Output of a DFT surrogate (not calculations):

We ran ML-r2SCAN meta-GGA on a pair of Al_Pt and Pt_Al antisite defects in aluminum vanadium platinum fluoride (AlV3PtF3) [I4mm, #107] (charge: 0) and found that its energy required to interchange two atoms on nearby lattice sites is 2.98 eV.
When a pair of La_Re and Re_La antisite defects in lanthanum rhenium oxide (La2Re2O7) [Pnnm, #58] (charge: 0) is calculated with ML-r2SCAN+U, the energy required to interchange two atoms on nearby lattice sites is 5.47 eV.